Estimated by a model fitted to DFT

| crystal | method | remark | work of separation [J/m²] |
|---|---|---|---|
| L12 VIr3(100) grown on hexagonal NiSb(10-10) | ML-predicted r2SCAN+rVV10 | - | 3.2 |
| trigonal Ti3O(0001) grown on rhombohedral Ti8C5(01-12) | ML-predicted r2SCAN+rVV10 | - | 3.7 |
| WC-type MoP(10-11) grown on rhombohedral HgIn(10-14) | ML-predicted r2SCAN+rVV10 | - | 2.2 |
| hexagonal CuS(0001) grown on cubic BP(100) | ML-predicted r2SCAN+rVV10 | this method failed a lab check: work of separation | 2.2 |